Task: estimate the ML-DFT-r2SCAN result for Rb₃In(BrO₃)₆ in P1̄.
Answer: static dielectric constant κ 6.9